Properties predicted by machine learning for possibly hypothetical materials

crystal  symmetry  system  method  remark  result
Cd$_{2}$ZnTeS$_{2}$(21-30) slab  P3m1, trigonal  -  ML-r2SCAN+rVV10  -  specific surface energy 0.46 J/m2
Ge–a-Y$_{0.7}$Er$_{0.3}$O$_{1.09}$N$_{0.27}$ interface  -  -  ML-r2SCAN with hybrid band edges  a learned potential made the glass; this method failed a lab check; 4f levels left out  electron tunneling barrier 1.96 eV
Cu$_{2}$InIr$_{2}$  C2/c, monoclinic  -  ML-r2SCAN  -  plasma frequency 3.40 eV
SrCr2O4  Cmcm  -  ML-PBE0  -  low-frequency dielectric constant 12.7
MgCoGaO4  P4122  (001) surface, from the bulk band edges  ML-r2SCAN+U  -  E$_{vac}$ − E$_{VBM}$ 6.17 eV
Si0.0625Ge0.9375/In0.25Al0.75As on GaAs0.5P0.5(001)  -  -  ML-HSE06 with spin–orbit coupling  this method failed a lab check  barrier height for holes going from Si$_{0.0625}$Ge$_{0.9375}$ to In$_{0.25}$Al$_{0.75}$As 0.90 eV
Sr3Zr6TeSe9S17  P-1  -  ML-HSE06  -  valence-band hole effective mass 1.58 m_0
KAg$_{3}$Cu$_{4}$Al$_{8}$Te$_{16}$(112) slab  I-4, tetragonal  -  ML-r2SCAN  -  specific surface energy 0.35 J/m2
LiScGeO$_{4}$(210) slab  P4$_{1}$22, tetragonal  from the bulk band edges  ML-HSE06  -  E$_{vac}$ − E$_{VBM}$ 7.79 eV
CrTa/a-HfO$_{2}$ interface  -  -  ML-r2SCAN  a learned potential made the glass; this method failed a lab check  eWF 3.79 eV
Al (111) deposited on CaMoO$_{4}$ (001)  -  -  ML-r2SCAN+rVV10  this method failed a lab check  work of separation 0.78 J/m2
Al14Zn4Fe3Co15Pt2  P1  -  ML-PBEsol  -  electron-phonon resistivity at 300 K 21.8 μΩ·cm
LaNpO$_{2}$Cl$_{2}$  P4mm, tetragonal  -  ML-r2SCAN  -  formation energy from the elements -3.35 eV per atom
SrNi$_{2}$As$_{2}$  I4/mmm, tetragonal  paired As-on-Ni and Ni-on-As antisites, charge: 0  ML-r2SCAN  -  total energy change on exchanging the positions of two nearby atoms 2.62 eV
bilayer GeF4  -  -  ML-r2SCAN+rVV10  this method failed a lab check  work of separation 0.318 J/m2
SrLaAuZn  P4mm, tetragonal  -  ML-r2SCAN  -  predicted energy gap 0.00 eV
crystalline AgNi/a-ZrO$_{2}$ interface  -  -  ML-r2SCAN  a learned potential made the glass; this method failed a lab check  eWF 4.29 eV
RbInAg$_{6}$Pb$_{4}$Cl$_{18}$  C2, monoclinic  -  ML-r2SCAN+rVV10  -  valence-band hole effective mass 1.97 m_0
AlOs/a-HfSiO$_{4}$ interface  -  -  ML-r2SCAN  a learned potential made the glass; this method failed a lab check  eWF 4.12 eV
InPO$_{4}$ (011)/CdTe (110) interface  -  -  ML-r2SCAN+rVV10  this method failed a lab check  work of separation 0.57 J/m2
PbTiO3/SrGeO3 on LaAl0.5Ga0.5O3(001)  -  -  an ML model of a dielectric-dependent hybrid with spin–orbit coupling  this method failed a lab check  barrier height for electrons going from PbTiO$_{3}$ to SrGeO$_{3}$ -1.20 eV
InSiTe$_{3}$  P-31m, trigonal  -  ML-r2SCAN+rVV10  -  low-frequency dielectric constant 16.9
ScMg2Rh4In  Amm2  -  ML-r2SCAN  -  formation energy from the elements -0.65 eV per atom
Nb2Sn3Mo2O13  C2/m  -  ML-r2SCAN  -  modulus of rigidity 55 GPa
Ba$_{2}$Sr$_{3}$Zn$_{4}$  P2$_{1}$/c, monoclinic  -  ML-r2SCAN  -  plasma frequency 1.79 eV
BaSe (100)/ScAlN$_{2}$ (100) [wurtzite (11-20)] interface  -  -  ML-r2SCAN+rVV10  this method failed a lab check  work of separation 0.82 J/m2
Si$_{81}$H$_{19}$ glass (ρ = 2.124 g/cm³)  -  -  ML-r2SCAN+rVV10  a learned potential made the glass  modulus of elasticity 90 GPa
YCuZrSe$_{4}$  Imma, orthorhombic  -  ML-r2SCAN  -  electron effective mass 0.30 m_0
LaGaSe2  Pmc21  (001) surface, from the bulk band edges  ML-r2SCAN+rVV10  -  E$_{vac}$ − E$_{VBM}$ 4.72 eV
La$_{12}$SnO$_{20}$  I23, cubic  vacancy on the Sn sublattice, in the growth that favours it most  ML-r2SCAN with HSE06 band edges  further charges may be stable  midgap formation energy 1.56 eV
As$_{25}$S$_{75}$ glass  -  -  ML-r2SCAN+D3  a learned potential made the glass  predicted band gap E$_{g}$ excluding band-tail states 2.18 eV
LiTbP4O12  C2/c  -  ML-r2SCAN  -  electron effective mass 0.54 m_0